Rough figures, taken from calculations and perturbed at random

Q: What does approximate HSE06 give for a nearest-neighbor pair of Si in place of one Hf atom and a Ca atom occupying a Hf site in monoclinic HfO2 (space group P21/c) (remark: some electrons of Ca_Hf–Si_Hf(-4) may be the host's own; Ca_Hf–Si_Hf(-4) may not be converged; some electrons of Si_Hf(-2) may be the host's own)?
A: The binding energy for Ca_Hf(-2) + Si_Hf(-2) → Ca_Hf–Si_Hf(-4) is 0.02 eV.

Task: estimate the approximate HSE06 result for La on Zr's site next to W on Hf's site in HfZrO4 (space group Pc) (an ordered alloy).
Answer: binding energy of the 0 complex 0.8 eV

Q: What does approximate HSE06 give for N on the O site beside Ge replacing a Ga atom in β-Ga2O3?
A: The binding energy of the +2 complex is -0.47 eV.

Task: estimate the approximate HSE06 result for B on the Al sublattice and a single N vacancy side by side in wurtzite AlN (remark: B_Al–v_N can rearrange into a lower defect).
Answer: complex binding energy, B_Al(0) + v_N(+2) → B_Al–v_N(+2) 1.87 eV

Task: estimate the approximate HSE06 result for substitutional C on the Si site as a nearest neighbour of a single Sn atom replacing Si in alpha-quartz SiO2 (space group P3221).
Answer: binding energy (positive if they attract) (C_Si(+1) + Sn_Si(0) → C_Si–Sn_Si(+1)) 0.93 eV

Task: estimate the approximate HSE06 result for the nearest-neighbour pair of one N atom in an interstitial position and the Si_Ga substitutional defect in wurtzite GaN (space group P63mc).
Answer: binding energy of the 0 complex 1.31 eV

Q: What does approximate HSE06 give for Si occupying one Zr site immediately neighbouring the Zr monovacancy in monoclinic ZrO2 (remark: the host may rearrange around Si_Zr–v_Zr(0); the host may rearrange around v_Zr(0); v_Zr can rearrange into a lower defect)?
A: The binding energy of the complex formed via Si_Zr(0) + v_Zr(0) → Si_Zr–v_Zr(0) is 0.88 eV.

Q: What does approximate HSE06 give for the nearest-neighbour configuration of one S atom in place of a host Ge atom and one As atom in place of a host Ge atom in diamond-cubic Ge (space group Fd-3m)?
A: The binding energy in the neutral charge state is 1.25 eV.

Q: What does approximate HSE06 give for Al on Si's site next to interstitial Na in diamond cubic Si (space group Fd-3m)?
A: The binding energy of the neutral pair is 1.84 eV.

Task: estimate the approximate HSE06 result for a complex of the Ca_Al substitutional defect and Y substituting for Al at nearest-neighbour separation in α-Al2O3.
Answer: binding energy evaluated at mid-gap -0.11 eV

Q: What does approximate HSE06 give for an oxygen vacancy beside silicon at a hafnium site in hafnon (HfSiO4)?
A: The pair binding energy (Si_Hf(-1) + v_O(0) → Si_Hf–v_O(-1)) is 1.19 eV.